Estimates, from a fitted model

# ML-estimated band gap [eV]; ML-estimated mean atomic volume [Å³/atom]
Tb2GeO4.8S0.2 is 4.38, 13.91
Ag2ZrF2S2O5.85Se0.15 is 3.23, 14.68
Na3Sr2LaB10O20 is 4.85, 11.92
CuAs2 is 0.99, 18.39
K3Nb2O11Te is 3.37, 15.20
HgZr0.96Si0.04S3 is 1.93, 22.8
Ba0.9Sr0.1Au2S2 is 2.45, 25.9
Co2MoO9Sr3 is 1.09, 12.00
KP3.2V0.8O6Cl is 2.60, 16.59
Cd3Cl10CsLi3 is 5.15, 24.0
Yb0.63In0.37NdSe3 is 1.09, 25.4
Rb0.9Al5Cu0.1S8 (Fd-3m) is 3.16, 20.8
Zn1.92Mg0.08NBr is 3.21, 18.10
AsFO2 is 4.76, 12.63
IO11SbSc5V is 2.27, 13.67
Na0.9K0.1SnAs is 0.71, 27.7